Formula	Symmetry	System	Functional	Remark	Result
PbP (lead phosphide)	I4mm	neutral Pb-site vacancy (V_Pb), lead-rich environment	ML-r2SCAN meta-GGA	-	defect formation energy 1.1 eV
NbO14ScSr5V2	C2/c	-	ML-r2SCANh	without LO-TO splitting	maximum zone-center phonon frequency (no LO-TO splitting) 909 1/cm
Cd2OSe	I-42d	F-for-Se substitution (F_Se)	ML-HSE06 hybrid DFT	further charges may be stable	(+1/0) level relative to the valence band maximum 0.8 eV
ScAl7O12 (scandium aluminum oxide)	P-1	Ti-for-Al substitution (Ti_Al)	ML-DD-RSH-CAM	further charges may be stable	(+1/0) level relative to the valence band maximum 4.7 eV
scheelite-structured SrMoO4(001) with an Al(111) overlayer	-	-	ML-r2SCAN+rVV10	this method failed a lab check	W_sep 0.7 J m-2
ScCo/4H-SiC(0001)	-	-	ML-r2SCAN with HSE06 band edges	this method failed a lab check	Schottky barrier to the conduction band 1.3 eV
AgZn2AlS4 (silver zinc aluminum sulfide)	I-42m	Sr-for-Ag substitution (Sr_Ag), defect formation energy minimized over growth conditions	ML-r2SCAN with HSE06 band edges	further charges may be stable	ΔH_f (E_F = E_VBM + E_g/2) 1.9 eV
TaFe7Rh intermetallic	R-3m	tantalum–iron anti-site defect pair, charge: 0	ML-r2SCAN meta-GGA	-	close anti-site pair energy 0.2 eV
Cu3Ni12Sn4Au10	P42/mmc	-	ML-r2SCAN meta-GGA	-	estimated energy band gap 0.0 eV
Cu3NbTe4	I-42m	Te migration by the vacancy mechanism, path: the easiest	ML-r2SCAN+rVV10 on a learned potential's paths	-	migration barrier E_m 1.4 eV
Al2Ge2O7	C2/c	at a temperature of 300 K	ML-r2SCAN meta-GGA	-	lattice thermal conductivity without isotope scattering 12 W m⁻¹ K⁻¹
junction between InAs and Hg0.4375Cd0.5625S0.6875Te0.3125, strained to ZnTe (001)	-	-	ML-HSE06 + spin-orbit coupling	this method failed a lab check	ΔE_v (first layer relative to the second layer) 0.3 eV
ZrC/CdZnTe2(110)	-	-	ML-r2SCAN meta-GGA	-	interfacial energy per unit area (γ_int) 0.7 J m-2
AlS6ScTe2	P21/c	-	ML-r2SCAN meta-GGA	without LO-TO splitting	maximum zone-center phonon frequency (no LO-TO splitting) 417 1/cm
MgAg/GaP(001)	-	-	ML-r2SCAN with HSE06 band edges	this method failed a lab check	Schottky barrier to the conduction band 1.1 eV
BaSnO3(100) covered by Sr2Ta2O7(010)	-	-	ML-r2SCAN+rVV10 with HSE06 band edges	-	ΔE_v (film relative to the substrate) -1.0 eV
rock salt-structured BaO(001) with a Pt3Sn(111) overlayer	-	-	ML-r2SCAN+rVV10	this method failed a lab check	W_sep 1.1 J m-2
Ca4La4Co7PtO24	P4/mmm	-	ML-DFT (PBEsol)	-	resistivity ρ at 300 K 44 μΩ-cm
NaTaO5 (sodium tantalum oxide)	P21/c	-	ML-HSE06, on the structure from r2SCANh	-	ε_∞ (HSE06) 2.9
Ba2CeCuP8Zn2	C2/c	-	ML-r2SCAN+rVV10, quasi-harmonic to first order	-	direction-averaged linear expansion coefficient α_L(300 K) computed with the r2SCAN functional 12 ×10⁻⁶ K⁻¹
YTi4N5	P1	-	ML-r2SCAN, quasi-harmonic to first order	-	direction-averaged linear expansion coefficient α_L(300 K) computed with the r2SCAN functional 8 ×10⁻⁶ K⁻¹
LiSnVO4 (lithium tin vanadium oxide)	Imma	-	ML-r2SCAN+U	-	estimated energy band gap 1.5 eV
Sb4(P2Se6)3	P21/c	Br on Se's site, in the growth that favours it most	ML-r2SCAN+rVV10 with HSE06 band edges	further charges may be stable	ΔH_f (E_F = E_VBM + E_g/2) 0.9 eV
MgNb4N4 (magnesium niobium nitride)	R-3m	(20-25)-oriented surface	ML-RPBE	-	E_ads(O) from RPBE -2.2 eV
LaTaO4 on top of GaSb	-	-	ML-r2SCAN with hybrid band edges	a learned potential made the glass; this method failed a lab check	electron injection barrier 2.1 eV
Be2Ge3O8	Pmn21	Sb-for-Ge substitution (Sb_Ge)	ML-r2SCAN with HSE06 band edges	further charges may be stable	(+1/0) level relative to the valence band maximum 4.2 eV
ordered BeSn0.5Si0.5N2	I-4	Be vacancy diffusion, ion charge: 2, path: the easiest	ML-r2SCAN on a learned potential's paths	-	migration barrier E_m 2.6 eV
As5Be3P5Sn5Zn2	I212121	-	ML-r2SCAN meta-GGA	-	high-frequency dielectric constant ε_∞ 11
a-Sn38Se62	-	-	ML-r2SCAN meta-GGA	a learned potential made the glass	static k value 26
Ba6Ir5O16	Cmce	-	ML-r2SCAN meta-GGA	-	ΔH_f -1.9 eV per atom
tetragonal BaTiO3(110) covered by Zn2V2O7(110), lattice match 2	-	-	ML-r2SCAN+rVV10 with HSE06 band edges	-	ΔE_v (film relative to the substrate) -0.3 eV
Sc2Rh4ZnIn	R-3m	-	ML-r2SCAN meta-GGA	-	unscreened plasma frequency 4.2 eV